Approximate values from a learned model for known or invented materials (not simulated directly)

| crystal | space group | method | effective hole mass [m_e] |
|---|---|---|---|
| Th4UP5WO25 | No. 13 | ML-r2SCAN+U | 27.7 |
| Rb2ScF5 | C2/m | ML-r²SCAN | 27.2 |
| Sr2YNaTe4 | No. 10 | ML-r2SCAN+rVV10 | 0.65 |
| MnSiO4 | No. 109 | ML-r2SCAN+U | 1.66 |